tetragonal Ti5Pd2Al in I4/mmm by ML-DFT-r2SCAN => formation energy -0.42 eV per atom
monoclinic K3ThPa2Ag2Te2Se9 in C2/m by ML-r2SCAN+rVV10 => formation energy -1.27 eV per atom
tetragonal Hf2MoAl in P4/mmm by ML-DFT-r2SCAN => formation energy -0.32 eV per atom
monoclinic La3CoGa2 in C2/c by ML-DFT-r2SCAN => formation energy -0.42 eV per atom